Neural-network predictions for real and hypothetical materials (not simulated directly):

MgAs₂ in #205 / ML-r2SCAN+rVV10 (remark: without LO-TO splitting) / highest zone-center phonon frequency 283 cm-1
MgCa₃Se₄ in #221 / ML-r2SCAN (remark: without LO-TO splitting) / highest zone-center phonon frequency 216 cm-1
TaBa₂N₃ in #15 / ML-r2SCAN (remark: without LO-TO splitting) / highest zone-center phonon frequency 914 cm-1
MnCuTe₂ in #8 / ML-r2SCAN+rVV10 (remark: without LO-TO splitting) / highest zone-center phonon frequency 210 cm-1
Cs2Yb2SnS5 in P-1 / ML-r2SCAN+rVV10 (remark: without LO-TO splitting) / highest zone-center phonon frequency 311 cm-1
TiNiN₂ in #156 / ML-r2SCAN (remark: without LO-TO splitting) / highest zone-center phonon frequency 676 cm-1
PdTb₂Sr₂Ba₃O₉ in #8 / ML-r2SCAN (remark: without LO-TO splitting) / highest zone-center phonon frequency 606 cm-1
Na3TaTe4 in C2 / ML-r2SCAN (remark: without LO-TO splitting) / highest zone-center phonon frequency 226 cm-1
MoGa₈Ag₇Te₄S₁₂ in #1 / ML-r2SCAN (remark: without LO-TO splitting) / highest zone-center phonon frequency 353 cm-1
Sr2Nb15O32 in R-3 / ML-r2SCAN (remark: without LO-TO splitting) / highest zone-center phonon frequency 803 cm-1
GaInNiO₄ in #74 / ML-r2SCAN (remark: without LO-TO splitting) / highest zone-center phonon frequency 675 cm-1
SrCu(TeO3)2 in C2/c / ML-r2SCAN (remark: without LO-TO splitting) / highest zone-center phonon frequency 793 cm-1
At₂Bi₄O₁₁ in #2 / ML-r2SCAN (remark: without LO-TO splitting) / highest zone-center phonon frequency 694 cm-1
FeAl₂Ge₂S₇ in #38 / ML-r2SCAN+rVV10 (remark: without LO-TO splitting) / highest zone-center phonon frequency 478 cm-1
Ac₂SiO₄Se in #57 / ML-r2SCAN (remark: without LO-TO splitting) / highest zone-center phonon frequency 961 cm-1
CsPHSe3 in C2/m / ML-r2SCAN+rVV10 (remark: without LO-TO splitting) / highest zone-center phonon frequency 1195 cm-1
SrCa2ZnO10 in R-3 / ML-r2SCAN0 (remark: without LO-TO splitting) / highest zone-center phonon frequency 1036 cm-1
CdBi2 in C2/m / ML-r2SCAN+rVV10 (remark: without LO-TO splitting) / highest zone-center phonon frequency 130 cm-1
NbLuO₄ in #13 / ML-r2SCAN+U (remark: without LO-TO splitting) / highest zone-center phonon frequency 811 cm-1
Y₅LiS₈ in #82 / ML-r2SCAN (remark: without LO-TO splitting) / highest zone-center phonon frequency 333 cm-1
MnLa₃SbS₇ in #173 / ML-r2SCAN (remark: without LO-TO splitting) / highest zone-center phonon frequency 343 cm-1
RbH₃FPO₄ in #33 / ML-r2SCAN (remark: without LO-TO splitting) / highest zone-center phonon frequency 3005 cm-1
ZrSn₃Sb₅ in #193 / ML-r2SCAN+rVV10 (remark: without LO-TO splitting) / highest zone-center phonon frequency 195 cm-1
Cu2CdO4 in I41/a / ML-r2SCANh (remark: without LO-TO splitting) / highest zone-center phonon frequency 707 cm-1